# Surrogate-model predictions for known or invented materials

interface between Pd (001) and B-terminated W2B (001) (CuAl2 type) | ML-r2SCAN+rVV10 (remark: this method failed a lab check) | interface separation energy: 4.43 J/m²
C10H10NaClN4O4S [#18] | ML-r2SCAN+rVV10 | average electron effective mass: 7.7 m0
LiAl2O3F [R-3m], neutral O vacancy, O-rich | ML-r2SCAN | E_f: 7.19 eV
KSmS2 (0001)/SrBiO3 (010) junction, coincidence cell 2 | ML-r2SCAN+rVV10 (remark: this method failed a lab check) | work of separation per unit area: 0.48 J/m²
CoH8Na5 [#65] | ML-r2SCAN | E_form: -0.26 eV/atom
TaPd4Mg [C2/m] | ML-r2SCAN | E_form: -0.50 eV/atom
CuAu(101) on Al2O3(01−12) (corundum structure) | ML-r2SCAN+rVV10 (remark: this method failed a lab check) | interface separation energy: 1.00 J/m²
amorphous Ta65Si23Al12 oxynitride with 38% N | ML-r2SCAN (remark: a learned potential made the glass) | E_form: -2.14 eV/atom
Mg4MnNi [#10] | ML-r2SCAN | unscreened plasma frequency: 4.34 eV
FeAuB metallic glass (atomic ratio Fe:Au:B = 79:4:17) | ML-r2SCAN (remark: a learned potential made the glass) | dens.: 7.94 g cm⁻³
P-6m2 NbN(10-10) on Fm-3m LiF(100) | ML-r2SCAN+rVV10 with HSE06 band edges (remark: this method failed a lab check) | E_c − E_F at the interface: 5.58 eV
crystalline OsTi–HfO2 interface, with 2 interfacial O atoms per nm² | ML-r2SCAN (remark: a learned potential made the glass; this method failed a lab check) | effective work function (EWF): 4.05 eV